1. HfNi2Si2 on an InAlP2(001) substrate: ML-DFT-r2SCAN interfacial energy σ 0.74 J/m²
2. Li2CuInS4 (space group I-4): ML-DFT-r2SCAN modulus of elasticity in shear 12.4 GPa
3. Cmc21 Bi2SiO5(110) on F-43m LiZnP(110): ML-r²SCAN+rVV10 with HSE06 band edges ΔEv (film relative to the substrate) -2.87 eV
4. Ba6Pt2Cu (space group #146): ML-DFT-r2SCAN bare plasma frequency ωpl 1.77 eV